Properties predicted by machine learning for real and hypothetical materials (not first-principles results).

ML-r²SCAN predicts that gallium metaphosphate (GaP3O9) [Cc, monoclinic] has an optical dielectric constant calculated with r2SCAN of 2.6.
ML-HSE gives Y4C2SeS [R-3m] a high-frequency dielectric constant of 11.
ML-HSE gives Yb3AuO6 [P-1] a high-frequency dielectric constant of 4.4.
ML-HSE06, on the structure from r²SCAN gives PbGdFeZrO6 [Pc, monoclinic] a HSE06 electronic dielectric constant of 5.4.
ML-r²SCAN gives AgYTi2O6 [R3] an optical dielectric constant calculated with r2SCAN of 5.6.
ML-r²SCAN predicts that LiGaC [Pnma, orthorhombic] has an optical dielectric constant calculated with r2SCAN of 9.
ML-r²SCAN predicts that Na2KGdF6 [P21/c] has a high-frequency dielectric constant of 2.0.
ML-r²SCAN predicts that Ba3SrAg16Se12 [Cmcm, orthorhombic] has a high-frequency dielectric constant of 9.
ML-HSE predicts that Ga2(HAsO3)3 [P6_3/m, hexagonal] has a high-frequency dielectric constant of 2.9.
ML-r²SCAN gives Ba2LaSbO6 [Fm-3m, cubic] an optical dielectric constant calculated with r2SCAN of 4.0.
ML-r²SCAN predicts that NaMg4As2P [P4/mmm, tetragonal] has an optical dielectric constant calculated with r2SCAN of 7.3.
ML-r²SCAN gives strontium pyrotantalate (Sr2Ta2O7) [Cmc2_1, orthorhombic] a high-frequency dielectric constant of 4.1.